Output of a DFT surrogate for known or invented materials:

1. tetragonal Gd6Lu10V2SiO31 (P4/nmm, No. 129): ML-r²SCAN elastic constant (C13) 105 GPa
2. tetragonal ThAu2Sn (P4/mmm, No. 123): ML-r²SCAN elastic constant (C13) 91 GPa
3. orthorhombic CaNi2SiC (Cmcm, No. 63): ML-r²SCAN elastic constant (C13) 98 GPa
4. tetragonal AlPt2Mg2 (I4/mmm, No. 139): ML-r²SCAN elastic constant (C13) 86 GPa
5. orthorhombic Y3Sb2S (Immm, No. 71): ML-r²SCAN+rVV10 elastic constant (C13) 46 GPa
6. orthorhombic Pd2GaB (Cmcm, No. 63): ML-r²SCAN elastic constant (C13) 139 GPa
7. triclinic Ca3AsRu4O14 (P1, No. 1): ML-r²SCAN elastic constant (C13) 87 GPa
8. orthorhombic GaZn5 (Cmmm, No. 65): ML-r²SCAN elastic constant (C13) 70 GPa